| crystal | space group | case | method | remark | (0/-) CTL above the VBM [eV] |
|---|---|---|---|---|---|
| NaCaSiO3(OH) | P21 | Al_O | ML-r²SCAN with HSE06 band edges | further charges may be stable | 4.17 |
| NASICON-type BaZr4(PO4)6 | - | Tl_Ba | ML-r²SCAN with HSE06 band edges | further charges may be stable | 2.52 |
| NiZrGeO5 | P-1 | vanadium incorporated on the Ni sublattice | ML-DFT-HSE06 | further charges may be stable | 4.10 |
| La2Ta3O8S2 | Pnnm | H_i | ML-r²SCAN with HSE06 band edges | further charges may be stable | 1.09 |
| LiAsO3 | R3c | C on As's site | ML-r²SCAN with HSE06 band edges | further charges may be stable | 1.52 |
| LiNb3O8 | Cmcm | As on O's site | ML-r²SCAN with HSE06 band edges | further charges may be stable | 3.01 |
| AgAlTe2 | I-42d | Te_Al | ML-r²SCAN+rVV10 with HSE06 band edges | further charges may be stable | 0.96 |
| Sr2MgBiSb | Cmc21 | Tl_Bi | ML-r²SCAN+rVV10 with HSE06 band edges | further charges may be stable | 0.42 |